Fr2InBr5 (space group I4mm) by ML-r2SCAN+rVV10 → estimated band gap Eg 2.97 eV
(20-1) K2PaTe3 surface (space group C2/m) by ML-r2SCAN+rVV10 → ionization potential (IP) 2.81 eV
Hf-Y-La-O glass (cation ratio Hf:Y:La = 57:33:10) by ML-r2SCAN+rVV10 (remark: a learned potential made the glass) → elastic modulus 127 GPa
Hf-Y-Ta-O glass (cation ratio Hf:Y:Ta = 61:24:15) by ML-r2SCAN with HSE06's shift (remark: a learned potential made the glass; this method failed a lab check) → estimated Tauc optical gap 5.11 eV
BaGeSiS4 (space group P21/m), F substitutional on S (FS), optimal growth conditions for forming the defect by ML-r2SCAN+rVV10 with HSE06 band edges (remark: further charges may be stable) → formation energy with the Fermi level at midgap 1.12 eV
BeHg2P6 (space group Cc), O substitutional on P (OP) by ML-r2SCAN+rVV10 with HSE06 band edges (remark: further charges may be stable) → charge-state transition level (-1/0) referenced to the VBM 0.74 eV
ordered Zr0.5Ti0.5Ta2N2 (space group Cm) by ML-PBEsol with spin–orbit coupling → room-temperature resistivity 33.3 μΩ-cm
LaCuOTe (space group Pm), neutral O vacancy (VO), in the oxygen-rich limit by ML-r2SCAN → energy of formation 6.42 eV
arsenic-tellurium-selenium glass (5 at.% As, 68 at.% Te and 27 at.% Se) by ML-r2SCAN with HSE06's shift (remark: a learned potential made the glass; this method failed a lab check) → estimated Tauc optical gap 0.60 eV
(21-34) Y6WO12 surface (space group R-3) by ML-r2SCAN → ionization potential (IP) 5.17 eV
Cu(001) on top of CaTiO3(100) by ML-r2SCAN+rVV10 with HSE06 band edges → electron Schottky barrier 0.18 eV
Y3ZrF (space group Pm-3m) by ML-r2SCAN+rVV10 (remark: without LO-TO splitting) → ω_max(Γ) 247 1/cm
Zr3GeB (space group Pm-3m) by ML-r2SCAN → bulk modulus 128 GPa
Au(001) on top of MgF2(110) by ML-r2SCAN+rVV10 (remark: this method failed a lab check) → ideal work of separation 0.49 J/m²
gallium-arsenic-selenium glass (38 at.% Ga, 43 at.% As and 19 at.% Se) by ML-r2SCAN with HSE06's shift (remark: a learned potential made the glass; this method failed a lab check) → estimated Tauc optical gap 1.13 eV
(110) LiGePbBiSe4 surface (space group Imma) by ML-r2SCAN → ionization potential (IP) 4.74 eV
PdGeH6 (space group C2) by ML-r2SCAN+rVV10 → conduction-band effective mass 0.46 m_0
TiCr2 on c-BN(110) by ML-r2SCAN with HSE06 band edges (remark: this method failed a lab check) → electron Schottky barrier 3.14 eV
Sr2In2O5 (space group C2/m), O vacancy (VO), optimal growth conditions for forming the defect by ML-r2SCAN with HSE06 band edges (remark: further charges may be stable) → formation energy with the Fermi level at midgap -0.43 eV
Nb2Co (space group P-3m1) by ML-r2SCAN → bare plasma frequency ωpl 3.81 eV
Pn-3m Cu2O(110) with a P42/mnm TiO2(100) overlayer by ML-r2SCAN+rVV10 (remark: this method failed a lab check) → ideal work of separation 0.85 J/m²
As2Ni3 (space group I4/mmm) by ML-r2SCAN → modulus of elasticity in shear 42.4 GPa
(110) ordered Mg0.25Hg0.75Te surface (space group P-43m) by ML-r2SCAN → surface energy σ 0.21 J/m²
SrInB (space group P4/nmm), neutral B vacancy, B-rich by ML-r2SCAN+rVV10 → energy of formation 2.16 eV